amorphous Sb30Si9S61; ML-r²SCAN+D3 (remark: a learned potential made the glass); predicted bandgap without tail states 2.04 eV
Ni2Pd3Se8 (P-3m1); ML-DFT (r2SCAN); formation energy from the elements -0.30 eV per atom